Machine-learning estimates, not calculations

surrogate r2SCAN+rVV10 gives cubic MgPd(100) on B2 ErMg(100) a work per unit area to separate the interface into two free surfaces of 3.2 J m⁻².
surrogate r2SCAN+rVV10 predicts that hexagonal MoTe$_{2}$(0001) on hexagonal CuScO$_{2}$(11$\bar{2}$2) has a work per unit area to separate the interface into two free surfaces of 0.5 J m⁻².
surrogate r2SCAN+rVV10 gives hexagonal NbB$_{2}$(10$\bar{1}$1) on NiAs-type RhTe(10$\bar{1}$1) a work per unit area to separate the interface into two free surfaces of 2.4 J m⁻².
surrogate r2SCAN+rVV10 gives BaNiO3(10-10) with a SrPd5(0001) overlayer (remark: this method failed a lab check: work of separation) a work per unit area to separate the interface into two free surfaces of 1.1 J m⁻².
surrogate r2SCAN+rVV10 gives the Ti-terminated Ti$_{2}$GaC(0001)/Co(0001) interface (remark: this method has passed no lab check, and failed one on pairs that react) a reversible work per unit area to separate the interface into two free surfaces of 4.9 J m⁻².
surrogate r2SCAN+rVV10 gives tetragonal BaZrN$_{2}$(001) on tetragonal CuGaS$_{2}$(110) a work per unit area to separate the interface into two free surfaces of 0.6 J m⁻².
surrogate r2SCAN+rVV10 gives tetragonal InGaAs$_{2}$(001) [zincblende (100)] on hexagonal InN(10$\bar{1}$0) a work per unit area to separate the interface into two free surfaces of 1.5 J m⁻².
surrogate r2SCAN+rVV10 predicts that monoclinic ZrTe$_{3}$(10$\bar{1}$) on Heusler Co$_{2}$MnGe(110) has a work per unit area to separate the interface into two free surfaces of 1.7 J m⁻².